Machine-learning estimates, not calculations

compound, method, remark, work of separation per unit area [J/m2]
orthorhombic NiGe(011)/trigonal Ni2In3(10-10), estimated r2SCAN+rVV10, -, 2.66
orthorhombic PtGe(001)/orthorhombic NiGe(101), estimated r2SCAN+rVV10, -, 2.2
cubic TaC(100)/tetragonal La2O2Te(101), estimated r2SCAN+rVV10, this method failed a lab check: work of separation, 0.66
cubic Ir2P(110)/orthorhombic MoO3(100), estimated r2SCAN+rVV10, this method failed a lab check: work of separation, 0.99